Sr2Rh4AuSb3 in P1 was studied in ML-DFT (r2SCAN), where its unscreened plasma frequency equals 2.9 eV.

Within ML-r2SCAN+rVV10, Ba6Mg5In10Bi4Sb12 in C2/m is found to have an unscreened plasma frequency of 1.4 eV.

MnTaSe4 in P-3m1 was studied in ML-r2SCAN+rVV10, where its unscreened plasma frequency equals 2.7 eV.

BaMg3Ga in I4mm was studied in ML-DFT (r2SCAN), where its unscreened plasma frequency equals 3.9 eV.